1. Ba28Sr7CaLa14Sn8 [Cm]: ML-r2SCAN predicted band gap 0.0 eV
2. RhPd3In3Ga [P4/nmm]: ML-r2SCAN predicted band gap 0.0 eV
3. Ru(11-20)/antimonene monolayer: ML-r2SCAN+rVV10 unrelaxed work of separation 4.7 J/m²
4. Y(0001)/α-In2Se3 monolayer (tetrahedral In down): ML-r2SCAN+rVV10 unrelaxed work of separation 5.8 J/m²
5. Li3NiMnAlMo2O8 [C222]: ML-r2SCAN+U mean electron mass 5 electron masses
6. Al0.5Ga0.5As0.3125Sb0.6875/Zn0.875Cd0.125S0.5Te0.5 heterojunction, pseudomorphic on InP(001): ML-HSE06 with spin–orbit coupling (remark: this method failed a lab check) hole barrier from the first layer into the second 0.9 eV
7. LiCuCdGeS4 [I-4]: ML-r2SCAN mean electron mass 0.25 electron masses
8. LiLa4PdO8 [Cmmm]: ML-r2SCAN hole mass 7 m_e